ML estimates (not calculations):

Within ML-r2SCAN+rVV10 with HSE06 band edges, P-3m1 PtTe2(0001) on P3221 SiO2(10-10) (remark: this method failed a lab check) is found to have an n-type Schottky barrier of 3.59 eV. Within ML-r2SCAN+rVV10 with HSE06 band edges, cubic MgAl2O4(100) covered by WC-type ZrTe(10-10) (remark: this method failed a lab check) is found to have an n-type Schottky barrier of 2.68 eV. I4/mmm TiH2(101) on P63/mmc MoTe2(0001) was studied in ML-r2SCAN+rVV10 with HSE06 band edges (remark: this method failed a lab check), where its n-type Schottky barrier equals 0.24 eV. Within ML-r2SCAN+rVV10 with HSE06 band edges, NaCl-type NdN(100) covered by hexagonal NbN(10-10) (remark: this method failed a lab check; 4f levels left out) is found to have an n-type Schottky barrier of 0.23 eV. rhombohedral InF3(01-12) covered by α-Ga(111) was studied in ML-r2SCAN+rVV10 with HSE06 band edges (remark: this method failed a lab check), where its n-type Schottky barrier equals 0.75 eV. P63/mmc Ti2AlN(10-10) on Pm-3m Ca3BiN(110) was studied in ML-r2SCAN+rVV10 with HSE06 band edges (remark: this method failed a lab check), where its n-type Schottky barrier equals 0.75 eV. Within ML-r2SCAN+rVV10 with HSE06 band edges, P63/mmc Nd(0001) on Pnma SrCaSi(100) (remark: this method failed a lab check; 4f levels left out) is found to have an n-type Schottky barrier of 0.12 eV. Within ML-r2SCAN+rVV10 with HSE06 band edges, cubic Si(100) covered by D019 Ti3Al(0001) (remark: this method failed a lab check) is found to have an n-type Schottky barrier of 0.48 eV. cubic SrO(100) covered by GdFeO3-type SrRuO3(100) was studied in ML-r2SCAN+rVV10 with HSE06 band edges (remark: this method failed a lab check), where its n-type Schottky barrier equals 2.58 eV. Within ML-r2SCAN+rVV10 with HSE06 band edges, P63/mmc V2AlC(0001) on P-1 HfZrO4(101) [baddeleyite (-101)], fit 3 (remark: this method failed a lab check) is found to have an n-type Schottky barrier of 1.02 eV. Within ML-r2SCAN+rVV10 with HSE06 band edges, spinel ZnCr2O4(110) covered by cubic Co2MnGa(110) (remark: this method failed a lab check) is found to have an n-type Schottky barrier of 2.17 eV. SiO2(100) (P4_12_12) covered by cubic HfN(100) was studied in ML-r2SCAN+rVV10 with HSE06 band edges (remark: this method failed a lab check), where its n-type Schottky barrier equals 2.63 eV. cubic Ca3SnO(100) covered by bcc Cr(111) was studied in ML-r2SCAN+rVV10 with HSE06 band edges (remark: this method failed a lab check), where its n-type Schottky barrier equals 0.63 eV. monoclinic Sr2B2O5(001) covered by cubic ZrIr3(110) was studied in ML-r2SCAN+rVV10 with HSE06 band edges (remark: this method failed a lab check), where its n-type Schottky barrier equals 1.91 eV. Within ML-r2SCAN+rVV10 with HSE06 band edges, cubic SrCl2(110) covered by hexagonal Ta4AlC3(0001) (remark: this method failed a lab check) is found to have an n-type Schottky barrier of 1.61 eV. Within ML-r2SCAN+rVV10 with HSE06 band edges, rhombohedral TlErS2(0001) covered by orthorhombic PdSi(011) (remark: this method failed a lab check; 4f levels left out) is found to have an n-type Schottky barrier of 1.29 eV. Within ML-r2SCAN+rVV10 with HSE06 band edges, orthorhombic AlInN2(100) [wurtzite (11-20)] covered by cubic HfN(100), lattice match 2 (remark: this method failed a lab check) is found to have an n-type Schottky barrier of 0.37 eV. Within ML-r2SCAN+rVV10 with HSE06 band edges, hexagonal MnTe(0001) covered by hcp Er(0001), lattice match 2 (remark: this method failed a lab check; 4f levels left out) is found to have an n-type Schottky barrier of 0.66 eV. Im-3m Cr(110) on C2/m BiSe2(100) was studied in ML-r2SCAN+rVV10 with HSE06 band edges (remark: this method failed a lab check), where its n-type Schottky barrier equals 0.50 eV. Within ML-r2SCAN+rVV10 with HSE06 band edges, Pnma SrRuO3(010) on Cmc21 Ca3Ti2O7(100) (remark: this method failed a lab check) is found to have an n-type Schottky barrier of 1.14 eV. cubic Li2Se(111) covered by hexagonal Re(10-10) was studied in ML-r2SCAN+rVV10 with HSE06 band edges (remark: this method failed a lab check), where its n-type Schottky barrier equals 1.07 eV. Pm-3m PrCd(100) on Fm-3m ZnO(100) was studied in ML-r2SCAN+rVV10 with HSE06 band edges (remark: this method failed a lab check; 4f levels left out), where its n-type Schottky barrier equals -0.17 eV. orthorhombic BaSiN2(010) covered by MgCu2-type YPt2(100) was studied in ML-r2SCAN+rVV10 with HSE06 band edges (remark: this method failed a lab check), where its n-type Schottky barrier equals 2.20 eV. monoclinic TaON(11-1) covered by FeSi-type PdGa(100) was studied in ML-r2SCAN+rVV10 with HSE06 band edges (remark: this method failed a lab check), where its n-type Schottky barrier equals 0.42 eV. tetragonal Bi2OS2(001) covered by CuAu-I-type MnPt(110) was studied in ML-r2SCAN+rVV10 with HSE06 band edges (remark: this method failed a lab check), where its n-type Schottky barrier equals -0.41 eV. Fm-3m NiSi2(111) on P21/m In6S7(100) was studied in ML-r2SCAN+rVV10 with HSE06 band edges (remark: this method failed a lab check), where its n-type Schottky barrier equals 0.28 eV. P6/mmm NdGa2(0001) on R3c BiAlO3(11-20) was studied in ML-r2SCAN+rVV10 with HSE06 band edges (remark: this method failed a lab check; 4f levels left out), where its n-type Schottky barrier equals 0.60 eV. cubic Sc4C3(110) covered by cubic LaTe(100) was studied in ML-r2SCAN+rVV10 with HSE06 band edges (remark: this method failed a lab check), where its n-type Schottky barrier equals 0.64 eV. Within ML-r2SCAN+rVV10 with HSE06 band edges, tetragonal Cu2ZnGeSe4(001) covered by face-centered cubic Al(100) (remark: this method failed a lab check) is found to have an n-type Schottky barrier of 0.06 eV. Within ML-r2SCAN+rVV10 with HSE06 band edges, rhombohedral CuInO2(01-12) covered by hexagonal Ti2AlC(0001) (remark: this method failed a lab check) is found to have an n-type Schottky barrier of 0.17 eV. Within ML-r2SCAN+rVV10 with HSE06 band edges, rhombohedral NdAlO3(10-11) covered by L12 VRh3(110) (remark: this method failed a lab check; 4f levels left out) is found to have an n-type Schottky barrier of 1.93 eV. P63/m Nb3Te4(10-10) on F-43m ZnTe(110) was studied in ML-r2SCAN+rVV10 with HSE06 band edges (remark: this method failed a lab check), where its n-type Schottky barrier equals 0.99 eV.